Compound; Symmetry; Method; Formation energy [eV/atom]
Al24HfGe4TcO48; P2; ML-r2SCAN meta-GGA; -3.01